Q: What does ML-r2SCAN+rVV10 give for Pmmn Cu3Sn(021) on Pm-3m PrCd(110)?
A: The work function difference (film minus the substrate) is 1.2 eV.

Task: estimate the ML-r2SCAN+rVV10 shifted to the HSE06 gap result for C2 O13 Si5 [Pmmn].
Answer: E_onset (direct absorption, α = 1/μm) 7.2 eV